Estimates, from a fitted model

For each compound: ML-estimated band gap [electron-volts]; ML-estimated static relative permittivity; ML-estimated compression modulus [GPa]; ML-estimated Debye temperature θ_D [K]; ML-estimated room-temperature thermal conductivity [W/(m K)]
Cs2SnBr2.2Cl3.8: 3.84 6.5 10 120 0.61
Tl0.8In0.4Sn0.6Se2: 1.30 31.1 24 150 0.44
FPSe: 2.94 9.6 13 170 3.0
Nd4Cs9I21: 3.73 7.3 11 100 0.44
Cu3IS10Sb6: 1.31 31.7 34 220 0.8
CuPt0.06Fe0.94S2: 0.46 17.1 74 300 9
InP0.78Sb0.22: 0.90 13.9 63 270 9
Cs6Ho21Te34H: 1.19 13.5 29 160 0.8
RuCl1.8Br0.2O: 0.94 13.4 32 230 2.9
Bi2Hg4S7: 1.75 34.8 35 150 0.49
Zn6Se5Br2: 2.55 9.1 38 220 1.9
Ba4N12OP6: 4.51 11.6 110 470 4.6
K2PbSe4Zr: 1.42 31.8 33 190 0.76
MgNNa: 2.19 11.4 75 590 6.6
Hg0.91Cd0.09Se: 0.58 23.9 55 150 0.8
Rb2SnBr3.06I2.94: 1.63 8.7 12 110 0.44
GaInSe7SnTe: 1.62 15.9 23 180 0.64
CuOSY: 2.99 17.0 100 350 2.5
Bi3IS8Sr4: 1.32 38.4 43 230 0.67
FeH3K: 1.86 7.8 28 330 3.1
Ag1.8Cu0.2SrGeS4 (I-42m, no. 121): 1.88 11.8 50 230 0.60
Sr0.62Ce0.38AsO4: 3.33 9.8 78 370 2.9
AsH3I2O8: 3.76 7.7 29 250 1.1
Ga1.25Al0.75PdI8: 1.83 5.9 10 110 0.65
NiAl1.81Ga0.19O4: 3.72 8.4 210 700 7.0
Cu4Gd4Rb2Te9: 1.01 15.5 33 170 0.9
Be2N3Nb: 2.54 27.5 200 740 11
Ag3Ga3S2Se4: 2.06 9.5 56 210 0.67
Al2HgTe4: 1.79 12.2 33 180 1.2
Ca0.9Sr0.1BiClO2: 3.59 13.0 44 230 1.7
Cd2Gd2O7: 3.77 14.8 140 350 2.9
GdITe: 2.10 11.3 23 150 1.2